However they are worded, all statements below give machine-learned estimates of the named method's results, not calculations or measurements. Some random noise has been added.

In the case of the Al-on-Si substitution at the Si(001) face beneath a layer of Be₅Au (relaxed from COD 1510596) (remark: an idealized interface), the bulk-to-interface segregation energy from ML-estimated r2SCAN is -1.56 eV.
Density functional theory with ML-estimated r2SCAN puts the dopant segregation energy for interstitial vanadium at the interface that Si(001) forms with YSb (remark: an idealized interface) at about -1.49 eV.
The ML-estimated r2SCAN number for the segregation energy of the Sb/Si(111) heterointerface hosting an extra O atom between lattice sites (remark: an idealized interface) is -0.16 eV.
With exchange and correlation described by ML-estimated r2SCAN, the interfacial segregation energy (energy at the preferred interface site, taking the semiconductor interior as zero) for one Nb atom in an interstitial position at the interface that Ge(111) forms with Mo₃Ge (A15) (remark: an idealized interface) is about -2.6 eV.
Turning to the Sc interstitial sitting between the amorphous Sc₀.₉Si₀.₁O₁.₅₅ film and the Ge(001) surface (remark: an idealized interface; a learned potential made the glass), the ML-estimated r2SCAN segregation energy (minimum dopant energy over interface sites minus its energy within the semiconductor) amounts to -5.8 eV.
